ML estimates for possibly hypothetical materials

Within ML-r2SCAN+rVV10 shifted to the HSE06 gap, FrSb in P212121, No. 19 is found to have a predicted absorption threshold measured from the band-gap energy of 0.11 eV.

CSi3Sr5 in P63/mcm, No. 193 was studied in ML-DFT (r2SCAN), where its resistivity–mean free path product along the best axis equals 21 ×10⁻¹⁶ Ω m².

Within ML-DFT (r2SCAN), Ta4NiGa in P4/mcc is found to have a minimum unscreened plasma energy over polarizations of 2.3 eV.

S7O6F30 in R-3 was studied in ML-r2SCAN+rVV10, where its mass density equals 2.6 g/cm3.

Sc2Se3Si in P-1, No. 2 was studied in ML-r2SCAN+rVV10, where its universal anisotropic index equals 1.0.

AlBa3N3 in P21/c, No. 14 was studied in ML-HSEsol, where its predicted Eg^dir equals 2.3 eV.

BInLi2S4 in I-4, No. 82 was studied in ML-DFT (r2SCAN), where its band center of the strongest IR absorption equals 576 cm-1.

HfSiV2 in Ama2, No. 40 was studied in ML-DFT (r2SCAN), where its Debye temp. equals 393 K.